Surrogate-model predictions for possibly hypothetical materials

formula; symmetry; system; method; result
hexagonal ZrB2(11-20) slab; #191; -; ML-RPBE; adsorption energy of O by RPBE -2.02 eV
cubic Mo7Si(211) slab; #200; -; ML-r²SCAN; adsorption energy of H2O by r2SCAN -0.91 eV
monoclinic SnCu2O5(101) slab; #3; -; ML-RPBE; adsorption energy of OH by RPBE 1.07 eV
tetragonal Ga2ThSi2(112) slab; #139; -; ML-RPBE; adsorption energy of H by RPBE 0.01 eV
cubic Ru4Ba3EuO12(100) slab; #204; -; ML-RPBE; adsorption energy of H by RPBE -0.71 eV
triclinic C9H11NO6S(010) slab; #2; -; an ML model of the study of adsorption in HSE06 (starting from r2SCAN's structures); adsorption energy of H2O by HSE06 -0.49 eV
hexagonal TcTi3Mo2(10-10) slab; #194; -; ML-BEEF-vdW, on RPBE's structures; adsorption energy of OH by BEEF-vdW -2.02 eV
orthorhombic Y4CN(101) slab; #74; -; an ML model of the study of adsorption in HSE06+D4 (starting from r2SCAN's structures); adsorption energy of H by HSE06+D4 -1.53 eV
hexagonal NbTiGe(21-30) slab; #189; -; ML-BEEF-vdW, on RPBE's structures; adsorption energy of C by BEEF-vdW 0.63 eV
SiGeSb; P4/nmm; (101) surface; ML-RPBE; adsorption energy of H by RPBE -0.22 eV
tetragonal Ca15KSb8(100) slab; #99; -; an ML model of the study of adsorption in HSE06 (starting from r2SCAN's structures); adsorption energy of OH by HSE06 -2.67 eV
tetragonal VLaN2(110) slab; #123; -; an ML model of the study of adsorption in HSE06 (starting from r2SCAN's structures); adsorption energy of H by HSE06 -0.57 eV
rhombohedral Sn5Te6(0001) slab; #166; -; ML-r²SCAN; adsorption energy of CH3 by r2SCAN 1.17 eV
tetragonal Ag2ScSb(110) slab; #123; -; ML-RPBE; adsorption energy of O by RPBE -1.23 eV
trigonal Cu2HoNaAs2(0001) slab; #164; -; ML-RPBE; adsorption energy of H by RPBE 0.44 eV
monoclinic Ga2Cu8Si(10-1) slab; #12; -; an ML model of the study of adsorption in HSE06+D4 (starting from r2SCAN+rVV10's structures); adsorption energy of S by HSE06+D4 -1.34 eV
HfTiC2; R-3m; (10-14) surface; an ML model of the study of adsorption in HSE06 (starting from r2SCAN's structures); adsorption energy of H by HSE06 -0.74 eV
triclinic Al3Fe4Si(100) slab; #2; -; an ML model of the study of adsorption in HSE06 (starting from r2SCAN's structures); adsorption energy of OH by HSE06 -1.12 eV
MgCo8BN4; P63/mmc; (10-10) surface; ML-RPBE; adsorption energy of CO by RPBE -1.56 eV
orthorhombic ZnNiPr(101) slab; #62; -; ML-RPBE; adsorption energy of H by RPBE -0.55 eV
TiO2; P42/mnm; (101) surface; ML-r²SCAN; adsorption energy of CH3 by r2SCAN 0.94 eV
hexagonal NiWGe(11-21) slab; #189; -; ML-r²SCAN; adsorption energy of O by r2SCAN -1.56 eV
orthorhombic MnZrP(102) slab; #62; -; an ML model of the study of adsorption in HSE06 (starting from r2SCAN's structures); adsorption energy of S by HSE06 -2.91 eV
tetragonal Al5PtV6(211) slab; #123; -; ML-RPBE; adsorption energy of CH3 by RPBE 0.09 eV
PdP3; P-3m1; (0001) surface; ML-RPBE; adsorption energy of O by RPBE 0.69 eV
CuMoS2; P-3; (11-20) surface; ML-RPBE; adsorption energy of N by RPBE 0.71 eV
Zr5TaZn10N11; Pmma; (001) surface; ML-RPBE; adsorption energy of OH by RPBE -0.78 eV
NiZnGa4; P4/mcc; (310) surface; an ML model of the study of adsorption in HSE06+D4 (starting from r2SCAN's structures); adsorption energy of CO by HSE06+D4 -1.17 eV
monoclinic Ir2Pt(20-1) slab; #8; -; ML-r²SCAN; adsorption energy of O by r2SCAN 0.56 eV
Mg2BeTeS2; P-6; (21-30) surface; ML-RPBE; adsorption energy of COOH by RPBE 0.25 eV
LaMg2ZnAs3; P63/mmc; (10-11) surface; an ML model of the study of adsorption in HSE06 (starting from r2SCAN's structures); adsorption energy of CO by HSE06 -0.39 eV
cubic Sr4As(111) slab; #221; -; ML-RPBE; adsorption energy of Cl by RPBE -3.00 eV